| Compound | Symmetry | Theory | Remark | Result |
|---|---|---|---|---|
| wurtzite-derived cadmium tin nitride | - | ML-DFT-r2SCAN | - | mean lattice thermal conductivity with one isotope of each element at 300 K by the Boltzmann equation in r2SCAN 28.5 W/(m K) |
| amorphous Al82Cu18 oxynitride with 16% N | - | ML-r²SCAN+rVV10 | a learned potential made the glass | formation energy -2.64 eV/atom |
| amorphous Ga69Al21Sc10 oxide | - | ML-DFT-r2SCAN | a learned potential made the glass | static dielectric constant 11.4 |
| Ge₀.₈₇₅Si₀.₁₂₅/InAs heterojunction, coherently strained to (001)-oriented GaAs | - | ML-HSE06+SOC | this method failed a lab check | hole barrier from the first layer into the second 0.13 eV |
| NiGe (101) (Pnma) contact to Gd₂O₃ (110) (Ia-3) | - | ML-r²SCAN+rVV10 with HSE06 band edges | this method failed a lab check; 4f levels left out | electron barrier 2.08 eV |
| Ba₂ZnSb₂ (010) (Ibam) on top of Ba₃O₄ (100) (Pbam) | - | ML-r²SCAN+rVV10 with HSE06 band edges | - | valence offset (film less substrate) 2.39 eV |
| crystalline TaAlN₂ deposited on amorphous ZrO₂ | - | ML-DFT-r2SCAN | a learned potential made the glass | unrelaxed work of separation 2.73 J/m² |
| CsKMgCl₄ | Pnma | ML-DFT-r2SCAN | - | bulk modulus 13.4 GPa |